Estimates, from a fitted model

# ML-estimated lattice constant c [nm]; ML-estimated formation enthalpy [eV/atom]; ML-estimated bulk modulus [GPa]; ML-estimated hardness H [GPa]; ML-estimated volume per atom V₀ [Å³]
HoB₂O₂ (space group No. 127): 0.78 -2.43 140 12.2 10.76
BiRb₉S₆ (space group No. 87): 0.99 -1.16 18.5 0.76 34.9
CaZnPO (space group No. 129): 1.38 -1.76 80 5.7 16.37
Lu₈CoMg₃ (space group No. 186): 0.68 -0.16 53 2.48 26.2
Mn₂N₂Sr (space group No. 139): 1.02 -0.68 95 7.9 14.16
SrBiHSe₂ (space group No. 129): 1.16 -0.94 33.1 1.23 25.1
Ce₂Ru₃Ge₅ (space group No. 128): 0.59 -0.68 125 5.9 18.06
Ba₀.₈K₀.₂O₂ (space group No. 139): 1.05 -1.99 62 2.91 16.68
Sr₄Sm₄Zn₃PtO₁₅ (space group No. 186): 0.64 -2.86 134 7.3 13.80
PrAgGe₂ (space group No. 129): 0.96 -0.60 84 3.04 21.0
TbMn4V2Sn6 (space group P6/mmm): 0.83 -0.22 88 3.87 18.34
Nb₀.₈V₀.₂B₂ (space group No. 191): 0.380 -0.73 276 28.0 8.78
Lu₃Pt₂₉Ge₄B₁₀ (space group No. 129): 0.57 -0.55 230 7.0 14.00